TbNd3Mg2Ge4 in P4/mbm, no. 127, neutral germanium vacancy (V_Ge), Ge-rich limit
functional: ML-r²SCAN
defect formation enthalpy ΔHf: 2.45 eV

(0001)-oriented Ba2NBr surface in R-3m, no. 166, from the bulk band edges
functional: ML-HSE
ionization potential (IP): 5.32 eV

CaZn2Si2O7·H2O in Aea2, no. 41, T/K = 300
functional: ML-r²SCAN
lattice contribution to thermal conductivity in the isotopically pure limit: 2.67 W/m-K

Ba3Al3As5 in R-3c, Pd on Al's site, in the growth that favours it most
functional: ML-r2SCAN+rVV10 with HSE06 band edges
remark: further charges may be stable
midgap formation energy: 1.26 eV